Estimates, from a fitted model

# ML-estimated elastic modulus [GPa]; ML-estimated room-temperature thermal conductivity [W/(m K)]; ML-estimated bulk modulus [gigapascals]
Cu3Co: 151 92 145
Ce0.6Ge0.4P3H8O7: 32.8 1.77 20.8
TiZrTaCrVC5: 437 12.2 256
LaGa3(BO3)4: 161 4.14 165
C2NbTi: 502 41.6 272
Zr0.9Hf0.1C: 401 28.5 224
Ce1.03Cr1.97: 69 8.5 81
In0.95Mg0.05: 25.9 37.8 40.9